LiAlSe2 in I-42d, Li vacancy diffusion, ion charge: 1, path: the easiest by ML-HSE06 on a learned potential's paths => migration barrier E$_{m}$ 0.54 eV
hexagonal Zr$_{5}$BBi$_{3}$ in P6$_{3}$/mcm, vacancy-mediated Zr self-diffusion, path: the easiest by ML-r2SCAN on a learned potential's paths => migration barrier E$_{m}$ 2.20 eV
La3VNTe3 in P4/nmm, N migration by the vacancy mechanism, path: the easiest by ML-r2SCAN on a learned potential's paths => migration barrier E$_{m}$ 1.98 eV
orthorhombic BaSe$_{2}$S in Cmm2, vacancy-mediated S self-diffusion, ion charge: -2, path: the easiest by ML-r2SCAN on a learned potential's paths => migration barrier E$_{m}$ 0.73 eV